Surrogate-model predictions

θ-Al2O3, substitutional Nb on the Al sublattice beside Ba on the Al site
functional: estimated HSE06
binding energy (positive if they attract) (Ba_Al(-1) + Nb_Al(+2) → Ba_Al–Nb_Al(+1)): 1.3 eV

rutile TiO2, single Ti vacancy immediately neighbouring Sb substituting for Ti
functional: estimated HSE06
E_B (neutral): 1.87 eV

α-quartz SiO2 (space group P3221), Ga_Si-Sn_Si pair
functional: ML-predicted HSE06
remark: shallow levels aren't counted
position of the 0/-1 level above the VBM: 1.58 eV

wurtzite ZnO, interstitial C in charge state -2
functional: estimated r2SCAN
migration energy: 1.4 eV

zinc-blende SiGe, V_Si defect and one La atom in place of a host Ge atom on neighbouring sites, an ordered alloy
functional: ML-predicted HSE06
remark: shallow levels aren't counted
ε(-1/-2) referenced to the valence band edge: 0.99 eV

Sc2O3 (space group Ia-3), S_O-V_O pair in charge state 0, bixbyite
functional: ML-predicted r2SCAN
diffusion barrier: 3.02 eV

hexagonal La2O3, one Cu atom in place of a host La atom paired with Hf at a site normally held by La at nearest-neighbour distance
functional: ML-predicted HSE06
remark: shallow levels aren't counted
transition level below conduction band (+2/+1): 4.94 eV

baddeleyite-type HfO2, extra, interstitial Cu atom beside Al replacing a Hf atom
functional: estimated HSE06
binding energy (positive if they attract) (Fermi level at the host's own trapped hole's level): 0.65 eV

2H-WSe2 (space group P63/mmc), Ag_W-Be_i pair
functional: ML-predicted HSE06
complex binding energy for total charge 0: 1.9 eV

4H-SiC, complex of strontium substituting for silicon and a silicon vacancy
functional: ML-HSE06
remark: shallow levels aren't counted
transition level above valence band (+2/+1): 0.03 eV

wurtzite aluminum nitride, vanadium interstitial migration, charge state +1
functional: surrogate r²SCAN
migration barrier: 2.31 eV

GaN (space group P63mc), Y_i with charge +3, wurtzite
functional: estimated HSE06
migration barrier: 1.66 eV